Learned estimates of DFT results for materials that may not exist (not calculations):

Calculations on monoclinic Au6 Mg1 Ru1 in No. 12 with ML-r2SCAN meta-GGA yield a Debye temperature of 190 K. With ML-r2SCAN meta-GGA, we obtain for rhombohedral Ag3 Au1 Mg4 in No. 166 a ρ × λ (best axis) of 10 ×10⁻¹⁶ Ω m². With ML-r2SCAN+rVV10, we obtain for triclinic C₂₆H₄₈Cl₂P₂Pd in No. 1 a density of states effective mass for electrons of 9 m₀. With ML-r2SCAN+rVV10, we obtain for β-K₂SO₄(010) with a cubic NaBr(110) overlayer an interface dipole of 0.5 eV. With ML-r2SCAN meta-GGA, we obtain for Zr2CoRh in P4/mmm an interband part of Im ε(ω) at a photon energy of 0.75 eV of 42. With ML-r2SCAN meta-GGA, we obtain for tetragonal Ag2 Al5 Pd2 Y6 in No. 140 a bulk resistivity × electron mean free path of 27 ×10⁻¹⁶ Ω m². With ML-r2SCAN meta-GGA, we obtain for tetragonal Fe1 Ga1 Ni6 in No. 123 an abs(P(E_F)) of 45 %. Calculations on trigonal Ba1 Bi2 Ca1 Cu2 in No. 164 with ML-r2SCAN meta-GGA yield a reflectance at 550 nm of 54 %. Calculations on orthorhombic Be1 Hf4 N2 in No. 63 with ML-r2SCAN meta-GGA yield a DOS(E_F) of 0.33 per eV per atom. With ML-HSE06 hybrid DFT, we obtain for the (110) face of monoclinic Hf8 S21 Se3 Tl16 in No. 9 (from the bulk band edges) a conduction band minimum below the vacuum level of 3.1 eV. Calculations on CuIr4 in I4/m with ML-r2SCAN meta-GGA yield a small-sphere absorption in water over the 400–700 nm range of 7.2 μm²/μm³. With ML-r2SCAN meta-GGA, we obtain for cubic H6 La2 Rh1 in No. 225 (remark: probably metallic, and in good metals electrons carry most of the heat) an amorphous limit of the lattice thermal conductivity of 1.0 W/(m·K). With ML-r2SCAN meta-GGA, we obtain for rhombohedral yttrium formate (Y(HCO₂)₃) in No. 160 a largest squared electromechanical coupling factor for thickness-shear vibration of 3 %. With ML-r2SCAN meta-GGA, we obtain for hexagonal Nd1 Ni1 Pd1 in No. 189 a formation enthalpy with spin-orbit coupling of -0.5 eV per atom. With ML-r2SCAN meta-GGA, we obtain for orthorhombic S1 Se1 U1 in No. 62 a max. atomic moment of 2.0 Bohr magnetons. With ML-r2SCAN meta-GGA, we obtain for tetragonal Ba3 Cl2 Er2 O5 in No. 139 a cohesion energy of 6.0 eV per atom. Calculations on rhombohedral Mn3 Si2 V3 in No. 160 with ML-r2SCAN meta-GGA yield a Young's modulus of 270 GPa. With ML-r2SCAN with HSE06 band edges, we obtain for copper replacing hafnium in tetragonal Ba1 Hf1 N2 in No. 129 (growth conditions giving the lowest defect formation energy) (remark: further charges may be stable) a formation energy (charge -1, Fermi level at VBM) of 4.0 eV. Calculations on amorphous In47Se53 with ML-r2SCAN+rVV10 (remark: a learned potential made the glass) yield an average coordination number of 4. With ML-r2SCAN+rVV10, we obtain for Sr5Sn2S2 in Cmce a cohesion energy of 4.0 eV per atom. Calculations on Ca3ZnO4 in P4/mmm with ML-r2SCAN+rVV10 yield a density of 4.1 g cm⁻³. Calculations on trigonal Cu1 Gd2 Rb1 S4 in No. 162 with ML-r2SCAN meta-GGA yield a spacing of the two lowest conduction bands in the spin channel of the CBM of 0.1 eV. With ML-r2SCAN+rVV10, we obtain for triclinic Cl7 Gd1 I1 Nb3 Se2 in No. 1 (300 K) a median velocity of the phonons responsible for heat conduction of 1.9 km s⁻¹. Calculations on orthorhombic Ca3 Ga8 Rh3 in No. 71 with ML-r2SCAN meta-GGA yield an interband part of Im ε(ω) at a photon energy of 0.5 eV of 68. With ML-r2SCAN meta-GGA, we obtain for monoclinic Cs3 In1 K1 Na1 P4 in No. 4 a r²SCAN bandgap excluding SOC of 1.3 eV. With ML-r2SCAN meta-GGA, we obtain for orthorhombic Al2 As1 Ba6 in No. 71 a worst-axis ρ_0λ of 124 ×10⁻¹⁶ Ω m². Calculations on β-zirconium nitride iodide with ML-r2SCAN+rVV10 shifted to the HSE06 gap yield an ideal solar cell efficiency η (thickness L = 0.5 μm, direct absorption) of 3 %. With ML-r2SCAN shifted to the HSE06 gap, we obtain for RbLiTiSe3 in Cmcm a birefringence value (Δn) at λ = 589 nm of 0.9. With ML-r2SCAN meta-GGA, we obtain for Ba2AgBiO6 in Fm-3m a B of 114 GPa. Calculations on orthorhombic Ga3 La4 Pt1 in No. 25 with ML-r2SCAN meta-GGA yield a worst-axis ρ_0λ of 47 ×10⁻¹⁶ Ω m². With ML-r2SCAN meta-GGA, we obtain for Sc2RuP in P21/m a bulk resistivity × electron mean free path of 21 ×10⁻¹⁶ Ω m². With ML-r2SCAN meta-GGA, we obtain for monoclinic Ge1 P2 Pd2 in No. 12 a width of the photon-energy range with hyperbolic dispersion of 0.00 eV.